Surrogate-model predictions

With estimated HSE06, we obtain for the Cu_i defect directly beside a single N atom replacing B in bulk hexagonal BN an association energy for N_B(0) + Cu_i(-1) → N_B–Cu_i(-1) of 2.7 eV.

With surrogate HSE06, we obtain for the 1NN complex of an interstitial H atom with a single Se atom replacing O in cubic Sc2O3 in Ia-3 an energy lowering upon pairing, Se_O(+2) + H_i(+1) → Se_O–H_i(+3) of -0.19 eV.

Calculations on the Cu_i-H_i complex in monoclinic ZrO2 in P21/c with surrogate HSE06 yield a binding energy of the neutral pair of 2.51 eV.

Calculations on the nearest-neighbour configuration of the Mn_i defect and one Si atom in an interstitial position in diamond cubic Si in Fd-3m with ML-HSE06 (remark: shallow levels aren't counted) yield an energy of the 0/-1 transition above the valence band top of 1.13 eV.

With ML-predicted HSE06, we obtain for the P-on-Si substitution immediately neighbouring Sb on the Si sublattice in β-Si3N4 a binding energy at E_F = the conduction band's bottom of -1.07 eV.

With estimated HSE06, we obtain for one Ca atom in place of a host Ga atom in the first coordination shell of one Mn atom in an interstitial position in beta-Ga2O3 in C2/m an association energy for Ca_Ga(-1) + Mn_i(0) → Ca_Ga–Mn_i(-1) of 0.23 eV.

Calculations on W at a site normally held by Hf and a single Cu interstitial on neighbouring sites in hafnon, HfSiO4 with ML-predicted HSE06 (remark: shallow levels aren't counted) yield a transition level above valence band (+1/0) of 4.79 eV.

With estimated HSE06, we obtain for a complex of Cr at an interstitial site and a single Se atom replacing As at nearest-neighbour separation in zinc-blende GaAs in F-43m a binding energy for E_F pinned at mid-gap of -0.15 eV.